Estimates from a network trained on simulations for real and hypothetical materials (not simulated directly):

GaGe2Li5S8Sn2Te2 (Fdd2, No. 43) / ML-HSE06+D3 / predicted VBM–CBM gap 2.10 eV
MgBeSn2As4 (I-4), Tc on Sn's site / an ML model of the study of a defect (r²SCAN+rVV10, against HSE06's band edges) (remark: further charges may be stable) / energy of formation of the defect with the Fermi energy at the gap centre, in the growth limit that favours it 2.35 eV
MgTiZnGeN4 (P1), N and Zn on each other's sites, charge: 0 / ML-DFT-r2SCAN / antisite pair formation energy (nearby sites) 7.50 eV
yttrium magnesium palladium oxide (Y2MgPdO6) (P21/c, No. 14) / ML-DFT-r2SCAN / ion-clamped dielectric constant (r²SCAN) 5.31
strontium gold silicide (Sr2Au12Si7) (P-3, No. 147) / ML-DFT-r2SCAN / ħω_p 3.55 eV
Gd3N8O6P6 (P-3, No. 147) / ML-DFT-r2SCAN (remark: without LO-TO splitting) / top zone-centre optical mode 1249 1/cm
silicon-nitrogen-hydrogen glass (53 at.% Si, 25 at.% N and 22 at.% H, ρ = 2.024 g/cm³) / ML-DFT-r2SCAN (remark: a learned potential made the glass) / ε(0) 9.1
magnesium niobium oxide (Mg4Nb2O9) (P21/c, No. 14), interstitial hydrogen atom / ML-DD-RSH-CAM (remark: further charges may be stable) / (1−/0) CTL above the VBM 5.93 eV
Mg9Ti4Cr15O4 (Imm2) / ML-DFT-r2SCAN / bulk resistivity at room temperature 90 μΩ-cm
Ba-Co-In compound Ba2Co2In (P4/mbm, No. 127) / ML-DFT-r2SCAN / predicted VBM–CBM gap 0.00 eV
P-3m1 Pr2O2S (0001)/Fm-3m Mg2Si (110), lattice match 2 / ML-r²SCAN+rVV10 with HSE06 band edges (remark: 4f levels left out) / valence-band edge of Pr2O2S above that of Mg2Si -2.77 eV
barium metatitanate (R-3, No. 148), missing oxygen atom, growth conditions giving the lowest defect formation energy / ML-r²SCAN with HSE06 band edges (remark: further charges may be stable) / formation energy ΔE_f with the Fermi level at the center of the bandgap -1.72 eV
AgMnCl3·2H2O (Pcca, No. 54) / ML-DFT-HSE06 / clamped-ion dielectric permittivity ε(∞) 2.99
Bi (0001) in contact with Sb2O3 (100) / ML-r²SCAN+rVV10 with HSE06 band edges / Schottky barrier height for electrons 1.35 eV
barium chromium nitride (Ba3CrN4) (Pnma, No. 62), N–Ba antisite pair, charge: 0 / ML-DFT-r2SCAN / antisite pair formation energy (nearby sites) 6.67 eV
Rh (111) in contact with B-terminated AlB2 (0001) / ML-r²SCAN+rVV10 (remark: this method failed a lab check) / interfacial work of separation 4.64 J/m²